Estimated by a model fitted to DFT

| Crystal | Space group | System | Theory | Result |
|---|---|---|---|---|
| rutile SnO2 | P4_2/mnm | Cl–Sr complex (Cl(O)–Sr(Sn)) | estimated DFT-HSE06 | pair binding energy for EF = Ev + Eg/2 (> 0 is attractive) 1.33 eV |
| HfZrO4 | Pc | Ca–Zr complex (Ca(Zr)–Zr(O)), chemically ordered alloy | ML-DFT-HSE06 | pair binding energy for (Ca(Zr)–Zr(O))⁺⁴ formed from Ca(Zr)⁻² + Zr(O)⁺⁶ (> 0 is attractive) 2.81 eV |
| wurtzite AlN | P63mc | Na on Al's site next to Sn on Al's site | ML-estimated DFT-HSE06 | pair binding energy for (Na(Al)–Sn(Al))⁰ formed from Na(Al)⁻¹ + Sn(Al)⁺¹ (> 0 is attractive) 0.7 eV |
| low quartz (SiO2) | - | K–Na complex (K(i)–Na(i)) | ML-predicted DFT-HSE06 | pair binding energy for (K(i)–Na(i))⁺² formed from K(i)⁺¹ + Na(i)⁺¹ (> 0 is attractive) -0.96 eV |
| ZnTe | - | Cu–F complex (Cu(Zn)–F(Te)) | estimated DFT-HSE06 | pair binding energy for (Cu(Zn)–F(Te))⁻² formed from Cu(Zn)⁻¹ + F(Te)⁻¹ (> 0 is attractive) -0.04 eV |
| 4H-SiC | P6_3mc | C–Ni complex (C(Si)–Ni(i)) | ML-DFT-HSE06 | pair binding energy for (C(Si)–Ni(i))⁻¹ formed from C(Si)⁰ + Ni(i)⁻¹ (> 0 is attractive) 1.27 eV |
| m-ZrO2 | - | Li–Ni complex (Li(Zr)–Ni(i)) | estimated DFT-HSE06 | pair binding energy for (Li(Zr)–Ni(i))⁻¹ formed from Li(Zr)⁻³ + Ni(i)⁺² (> 0 is attractive) 2.63 eV |
| CaF2 | Fm-3m | S–Si complex (S(F)–Si(F)) | estimated DFT-HSE06 | pair binding energy for (S(F)–Si(F))⁺⁴ formed from S(F)⁺¹ + Si(F)⁺³ (> 0 is attractive) 4.59 eV |
| wurtzite BeO | P6_3mc | H–Na complex (H(i)–Na(i)) | ML-estimated DFT-HSE06 | pair binding energy for (H(i)–Na(i))⁰ formed from H(i)⁻¹ + Na(i)⁺¹ (> 0 is attractive) 1.27 eV |
| α-quartz GeO2 | P3_121 | Fe–Sn complex (Fe(Ge)–Sn(Ge)) | ML-estimated DFT-HSE06 | pair binding energy for (Fe(Ge)–Sn(Ge))⁺¹ formed from Fe(Ge)⁺¹ + Sn(Ge)⁰ (> 0 is attractive) 0.17 eV |
| beta-Si3N4 | - | Se–Ta complex (Se(N)–Ta(Si)) | ML-estimated DFT-HSE06 | pair binding energy for p-type limit, EF = Ev (> 0 is attractive) -0.63 eV |
| InGaZnO4 | P2/m | Al–Fe complex (Al(Zn)–Fe(Ga)), chemically ordered alloy | ML-DFT-HSE06 | pair binding energy for (Al(Zn)–Fe(Ga))⁺¹ formed from Al(Zn)⁺¹ + Fe(Ga)⁰ (> 0 is attractive) 0.03 eV |
| zinc-blende SiGe | - | complex formed by Si-site Cr and Ge-site vanadium, chemically ordered alloy | ML-estimated DFT-HSE06 | pair binding energy for neutral pair from neutral constituents (> 0 is attractive) 0.97 eV |
| baddeleyite-type HfO2 | - | O–Zr complex (O(Hf)–Zr(Hf)) | ML-estimated DFT-HSE06 | pair binding energy for (O(Hf)–Zr(Hf))⁻¹ formed from O(Hf)⁻¹ + Zr(Hf)⁰ (> 0 is attractive) 0.18 eV |
| hexagonal La2O3 | P-3m1 | K–Re complex (K(La)–Re(La)) | surrogate DFT-HSE06 | pair binding energy for n-type limit, EF = Ec (> 0 is attractive) -0.75 eV |
| GaAs | - | Al–N complex (Al(Ga)–N(As)) | ML-predicted DFT-HSE06 | pair binding energy for (Al(Ga)–N(As))⁰ formed from Al(Ga)⁰ + N(As)⁰ (> 0 is attractive) 0.27 eV |